A fitted model's guesses

compound	space group	case	method	remark	result
BaTiO$_{3}$/LaScO$_{3}$ heterojunction, coherently strained to (001)-oriented NdScO$_{3}$	-	-	an ML model of a dielectric-dependent hybrid + SOC	this method failed a lab check	E$_{c}$(second layer) - E$_{c}$(first layer) 2.75 eV
Cu	Fm-3m	dilute Nb solute	ML-r²SCAN	-	solution energy relative to the elemental solute 1.32 eV
InAgHg$_{3}$Te$_{2}$W$_{6}$Se$_{15}$	P-1, triclinic	-	ML-r²SCAN	without LO-TO splitting	ω$_{max}$(Γ) 280 1/cm
R-3m RbTmS2(10-14) on Pna21 CdP2(010), fit 3	-	-	ML-r²SCAN+rVV10 with HSE06 band edges	4f levels left out	E$_{v}$(film) - E$_{v}$(substrate) -1.28 eV
Hf$_{2}$ZrCu$_{6}$C$_{2}$Se$_{4}$F$_{6}$	R-3m, rhombohedral	-	ML-r²SCAN	-	ω$_{p}$ 1.73 eV
C6H9N2O5P	Cc	-	ML-r²SCAN+rVV10	-	predicted energy band gap 3.68 eV
copper mercury ruthenium selenide Cu$_{2}$HgRuSe$_{4}$	I-42m, tetragonal	-	ML-r²SCAN+rVV10	-	heat of formation -0.15 eV/atom
intermetallic GaHf$_{4}$Al	P-6m2, hexagonal	-	ML-r²SCAN	-	modulus of rigidity (G) 71 GPa